Estimated by a model fitted to DFT

{"compound": "Y2BiO2(101) [I4/mmm]/Ni3Sn4(20-1) [C2/m] junction", "method": "ML-predicted r2SCAN+rVV10", "work per unit area to separate the interface into two free surfaces [J m-2]": 1.62}
{"compound": "SrCu2O2(100) [I41/amd]/NiF2(110) [P42/mnm] junction", "method": "ML-predicted r2SCAN+rVV10", "work per unit area to separate the interface into two free surfaces [J m-2]": 0.88}
{"compound": "YZn(110) [Pm-3m]/FePt(100) [P4/mmm] junction", "method": "ML-predicted r2SCAN+rVV10", "work per unit area to separate the interface into two free surfaces [J m-2]": 3.59}
{"compound": "Hf5Si3(10-10) [P63/mcm]/Sc2C(01-11) [P-3m1] junction", "method": "ML-predicted r2SCAN+rVV10", "work per unit area to separate the interface into two free surfaces [J m-2]": 3.06}